Learned estimates of DFT results for real and hypothetical materials.

crystal, symmetry, functional, result
Ni₂HfMo, No. 194, ML-r2SCAN, solar absorptance of an opaque sample 41.0 %
RhNi₂Pt₂, No. 166, ML-r2SCAN, reflectivity for light of wavelength 633 nm 72.8 %